ML estimates (not simulated directly):

Calculations on Al7 N1 O19 Ti3 (No. 107) with ML-r²SCAN yield a static dielectric constant of 14.8.

With ML-r2SCANh, we obtain for Cu2 S4 Sb1 Si1 (No. 152) a static dielectric constant of 14.2.

Calculations on magnesium cadmium selenide (Mg$_4$CdSe$_5$) (No. 156) with ML-HSE06+D3 yield a static dielectric constant of 7.1.

With ML-r²SCAN, we obtain for Cd2 Gd2 Ge1 O7 (No. 4) a static dielectric constant of 15.9.

With ML-r2SCANh, we obtain for magnesium cadmium oxide (MgCd$_4$O$_5$) (No. 36) a static dielectric constant of 9.2.

With ML-r²SCAN, we obtain for Dy2 O6 S1 (No. 15) a static dielectric constant of 12.9.

Calculations on sulvanite-type Cu$_3$VSe$_4$ with ML-r2SCAN and HSE06 yield a static dielectric constant of 7.5.

Calculations on BaAg4Te3 (P21) with ML-r2SCAN and r2SCAN+rVV10 yield a static dielectric constant of 19.0.

Calculations on sodium bismuth iridium sulfide (Na3BiIr2S6) (P-1) with ML-r²SCAN yield a static dielectric constant of 19.5.

With ML-r2SCAN and r2SCAN+rVV10, we obtain for Ag3 S2 Se2 V1 (No. 35) a static dielectric constant of 6.21.

With ML-r²SCAN, we obtain for LaMg2CaAs3 (P63/mmc) a static dielectric constant of 18.2.

With ML-r²SCAN, we obtain for Cs1 F2 I1 O2 (No. 29) a static dielectric constant of 6.28.

With ML-r2SCAN+D4, we obtain for γ-Ag$_3$SI a static dielectric constant of 13.4.

With ML-PBE0, we obtain for barium copper oxide (BaCu$_4$O$_5$) (No. 12) a static dielectric constant of 11.0.

With ML-r2SCAN+U and HSE06, we obtain for Al1 Cr1 O5 Po1 (No. 115) a static dielectric constant of 16.9.

With ML-r2SCAN and r2SCAN+rVV10, we obtain for magnesium silver mercury chloride (MgAg$_3$Hg$_3$Cl$_{14}$) (No. 62) a static dielectric constant of 9.2.